Compound & Functional & Remark & Hole barrier from the first layer into the second [eV] \\
\hline
PbTiO3/K0.5Na0.5NbO3 on Ba0.5Pb0.5TiO3(001) & an ML model of a dielectric-dependent hybrid+SOC & this method failed a lab check & 1.0 \\
SrZrO$_3$/LaIn$_{0.25}$Sc$_{0.75}$O$_3$ on a (001) K$_{0.5}$Ag$_{0.5}$TaO$_3$ substrate & an ML model of a dielectric-dependent hybrid+SOC & this method failed a lab check & -0.6 \\
NaTaO$_3$/PbGe$_{0.5}$Hf$_{0.5}$O$_3$ on a (001) BiLuO$_3$ substrate & an ML model of a dielectric-dependent hybrid+SOC & this method failed a lab check & -0.6 \\
PbSnO$_3$/KTaO$_3$ on a (001) KTa$_{0.5}$Nb$_{0.5}$O$_3$ substrate & an ML model of a dielectric-dependent hybrid+SOC & this method failed a lab check & 0.6 \\
β-Ga$_{1.5}$In$_{0.5}$O$_3$/β-Ga$_{1.75}$Al$_{0.25}$O$_3$ on a (001) β-Al$_{0.75}$In$_{0.5}$Ga$_{0.75}$O$_3$ substrate & an ML model of a dielectric-dependent hybrid+SOC & this method failed a lab check & 0.0 \\
Ag$_{0.5}$Na$_{0.5}$NbO$_3$/KNb$_{0.25}$Ta$_{0.75}$O$_3$ on a (001) BiScO$_3$ substrate & an ML model of a dielectric-dependent hybrid+SOC & this method failed a lab check & 0.6 \\
β-In$_{0.5}$Al$_{0.5}$GaO$_3$/β-AlGaO$_3$ on a (001) β-Al$_{0.75}$Ga$_{1.25}$O$_3$ substrate & an ML model of a dielectric-dependent hybrid+SOC & this method failed a lab check & 0.4 \\
β-Ga$_{0.75}$Al$_{1.25}$O$_3$/β-Al$_{0.75}$In$_{0.5}$Ga$_{0.75}$O$_3$ on a (001) β-AlIn$_{0.25}$Ga$_{0.75}$O$_3$ substrate & an ML model of a dielectric-dependent hybrid+SOC & this method failed a lab check & -0.4 \\
PbSnO3/Ca0.5Pb0.5Hf0.75Ti0.25O3 on SrTiO3(001) & an ML model of a dielectric-dependent hybrid+SOC & this method failed a lab check & -0.6 \\
β-Ga$_{0.5}$Al$_{1.5}$O$_3$/β-Ga$_2$O$_3$ on a (001) β-In$_{0.25}$Ga$_{1.75}$O$_3$ substrate & an ML model of a dielectric-dependent hybrid+SOC & this method failed a lab check & -0.3 \\
PbSnO$_3$/PbTi$_{0.5}$Hf$_{0.5}$O$_3$ on a (001) PbHf$_{0.5}$Ge$_{0.5}$O$_3$ substrate & an ML model of a dielectric-dependent hybrid+SOC & this method failed a lab check & -0.4 \\
LaInO$_3$/KTaO$_3$ on a (001) BaSn$_{0.25}$Ti$_{0.75}$O$_3$ substrate & an ML model of a dielectric-dependent hybrid+SOC & this method failed a lab check & 0.2 \\
Pb$_{0.5}$Ba$_{0.5}$SnO$_3$/PbSnO$_3$ on a (001) LaAl$_{0.5}$Y$_{0.5}$O$_3$ substrate & an ML model of a dielectric-dependent hybrid+SOC & this method failed a lab check & -0.4 \\
CaSnO3/NaNbO3 on BaSn0.25Hf0.75O3(001) & an ML model of a dielectric-dependent hybrid+SOC & this method failed a lab check & -0.8 \\
PbHfO$_3$/AgSb$_{0.75}$Ta$_{0.25}$O$_3$ on a (001) GdScO$_3$ substrate & an ML model of a dielectric-dependent hybrid+SOC & this method failed a lab check & 0.4 \\
SrHfO$_3$/BaTi$_{0.5}$Hf$_{0.5}$O$_3$ on a (001) GdScO$_3$ substrate & an ML model of a dielectric-dependent hybrid+SOC & this method failed a lab check & -0.3 \\
Sr$_{0.5}$Ba$_{0.5}$HfO$_3$/BaSn$_{0.25}$Zr$_{0.75}$O$_3$ on a (001) Ba$_{0.5}$Sr$_{0.5}$HfO$_3$ substrate & an ML model of a dielectric-dependent hybrid+SOC & this method failed a lab check & 0.0 \\
Pb$_{0.5}$Ca$_{0.5}$TiO$_3$/AgTaO$_3$ on a (001) AgTaO$_3$ substrate & an ML model of a dielectric-dependent hybrid+SOC & this method failed a lab check & 0.8 \\
CaTi$_{0.75}$Hf$_{0.25}$O$_3$/CaSn$_{0.25}$Zr$_{0.75}$O$_3$ on a (001) SrSn$_{0.5}$Ti$_{0.5}$O$_3$ substrate & an ML model of a dielectric-dependent hybrid+SOC & this method failed a lab check & 0.5 \\
LaYO$_3$/YLuO$_3$ on a (001) K$_{0.5}$Na$_{0.5}$Ta$_{0.5}$Nb$_{0.5}$O$_3$ substrate & an ML model of a dielectric-dependent hybrid+SOC & this method failed a lab check & -0.3 \\
β-Al$_{0.5}$In$_{0.25}$Ga$_{1.25}$O$_3$/β-Ga$_{1.5}$Al$_{0.5}$O$_3$ on a (001) β-AlGaO$_3$ substrate & an ML model of a dielectric-dependent hybrid+SOC & this method failed a lab check & 0.1 \\
PbHfO$_3$/KNbO$_3$ on a (001) SrSnO$_3$ substrate & an ML model of a dielectric-dependent hybrid+SOC & this method failed a lab check & 0.7 \\
β-AlGa$_{0.75}$In$_{0.25}$O$_3$/β-In$_{0.5}$Al$_{0.5}$GaO$_3$ on a (010) β-Al$_{0.5}$Ga$_{1.5}$O$_3$ substrate & an ML model of a dielectric-dependent hybrid+SOC & this method failed a lab check & -0.3 \\
BaTi$_{0.25}$Hf$_{0.75}$O$_3$/YInO$_3$ on a (001) AgNbO$_3$ substrate & an ML model of a dielectric-dependent hybrid+SOC & this method failed a lab check & -0.3 \\
Pb$_{0.5}$Sr$_{0.5}$TiO$_3$/LaSc$_{0.5}$Al$_{0.5}$O$_3$ on a (001) SrTiO$_3$ substrate & an ML model of a dielectric-dependent hybrid+SOC & this method failed a lab check & 1.2 \\
SrZr0.25Sn0.75O3/LaScO3 on KTaO3(001) & an ML model of a dielectric-dependent hybrid+SOC & this method failed a lab check & -0.7 \\
SrHfO3/BaSnO3 on Ba0.5Pb0.5Hf0.25Sn0.75O3(001) & an ML model of a dielectric-dependent hybrid+SOC & this method failed a lab check & 0.0 \\
Pb$_{0.5}$Ba$_{0.5}$ZrO$_3$/Pb$_{0.5}$Sr$_{0.5}$HfO$_3$ on a (001) NaTa$_{0.25}$Nb$_{0.75}$O$_3$ substrate & an ML model of a dielectric-dependent hybrid+SOC & this method failed a lab check & -0.1 \\
PbZrO3/KTa0.5Sb0.5O3 on KNbO3(001) & an ML model of a dielectric-dependent hybrid+SOC & this method failed a lab check & 1.3 \\
KTa0.25Nb0.75O3/Ba0.5Pb0.5TiO3 on KTa0.25Nb0.75O3(001) & an ML model of a dielectric-dependent hybrid+SOC & this method failed a lab check & -0.8 \\
BaTiO$_3$/NaSbO$_3$ on a (001) SrTiO$_3$ substrate & an ML model of a dielectric-dependent hybrid+SOC & this method failed a lab check & 1.1 \\
β-Ga$_{1.75}$In$_{0.25}$O$_3$/β-Al$_{1.25}$In$_{0.5}$Ga$_{0.25}$O$_3$ on a (010) β-Al$_{0.75}$In$_{0.5}$Ga$_{0.75}$O$_3$ substrate & an ML model of a dielectric-dependent hybrid+SOC & this method failed a lab check & 0.1 \\